* MgZnSSe (R3m, no. 160), 300 K: ML-r²SCAN+rVV10 median speed (heat carriers) 2.60 km/s
* LiTa₃O₈ (Ibam, no. 72), 300 K: ML-DFT (r2SCAN) median speed (heat carriers) 2.86 km/s
* CaZnOSe (Cmc21), at 300 K: ML-DFT (r2SCAN) median speed (heat carriers) 2.40 km/s
* Si(SO₃)₂ (P2₁/c, no. 14), 300 K: ML-DFT (r2SCAN) median speed (heat carriers) 3.86 km/s
* Ba₃Si₄Bi₆ (P2₁/m, no. 11), 300 K: ML-DFT (r2SCAN) median speed (heat carriers) 1.28 km/s
* In₇Ga₇H₂₀C₁₈N₁₈ (Pmc2₁, no. 26), 300 K: ML-DFT (r2SCAN) median speed (heat carriers) 2.27 km/s
* NiTaAsO₆ (P-31c, no. 163), 300 K: ML-r²SCAN+U median speed (heat carriers) 3.02 km/s
* ZnAl₂SnP₄ (I-42m, no. 121), 300 K: ML-r²SCAN+rVV10 median speed (heat carriers) 3.21 km/s
* RbAlTiO₄ (Pna2₁, no. 33), 300 K: ML-DFT (r2SCAN) median speed (heat carriers) 2.12 km/s
* BaCe₂MgAgO₉ (P-3, no. 147), 300 K: ML-DFT (r2SCAN) median speed (heat carriers) 2.54 km/s
* SrCo₂(AsO₄)₂ (P-1, no. 2), 300 K: ML-r²SCAN+U median speed (heat carriers) 2.38 km/s
* SrNiSi₄O₁₀ (P4/ncc, no. 130), 300 K: ML-DFT (r2SCAN) median speed (heat carriers) 2.16 km/s